According to ML-DFT-r2SCAN, LaSeF in P4/nmm has a hole mass of 0.85 m_e. At the ML-DFT-r2SCAN level, Rb6Sm3BO9 in P-1, No. 2 shows a hole mass of 8.9 m_e. According to ML-DFT-r2SCAN, Cr2SiOSe4 in P21, No. 4 has a hole mass of 1.51 m_e. According to ML-r²SCAN+U, LiCoBF6 in P42nm, No. 102 has a hole mass of 38 m_e.